Estimates for ideal, clean interfaces

[ML-predicted r²SCAN+rVV10] AlSb (111)A/PbSe (111) interface: work of separation = 1 J/m^2
[ML-predicted r²SCAN+rVV10] ZrH₂ (101)/NbB (111) interface: work of separation = 3.3 J/m^2
[ML-predicted r²SCAN+rVV10] KLaO₂ (0001)/Sc₂S₃ (001) interface: work of separation = 0.3 J/m^2
[ML-predicted r²SCAN+rVV10] Ni (111)/HfS₂ (0001) interface (remark: this method failed a lab check: work of separation): work of separation = 1.3 J/m^2
[ML-predicted r²SCAN+rVV10] Fe (111)/NbAs (001) interface: work of separation = 4.9 J/m^2
[ML-predicted r²SCAN+rVV10] Pnma Cr3C(010) on R-3m Sb(0001): work of separation = 3 J/m^2
[ML-predicted r²SCAN+rVV10] Ag (100)/Co₂FeAl (110) interface: work of separation = 2.8 J/m^2
[ML-predicted r²SCAN+rVV10] P6322 Ni3N(11-21) on P-6m2 WC(10-10): work of separation = 4.1 J/m^2
[ML-predicted r²SCAN+rVV10] TiB (101)/TaIrTe₄ (001) interface: work of separation = 2 J/m^2
[ML-predicted r²SCAN+rVV10] Cu (100)/Nb₃Pt (111) interface: work of separation = 3.5 J/m^2
[ML-predicted r²SCAN+rVV10] RuAl (110)/XeF₂ (101) interface (remark: this method failed a lab check: work of separation): work of separation = 2.8 J/m^2
[ML-predicted r²SCAN+rVV10] P4/mbm Ta3B2(110) on Fm-3m Au(111): work of separation = 4.2 J/m^2